Properties predicted by machine learning for real and hypothetical materials (not first-principles results):

GaCr3Te6 in P3m1 was studied in ML-r2SCAN+rVV10, where its magnetisation μ0M equals 0.372 T.
Sm2O3 (samarium oxide) in R-3c was studied in ML-r2SCAN, where its widest gap in the phonon density of states equals 21 cm^-1.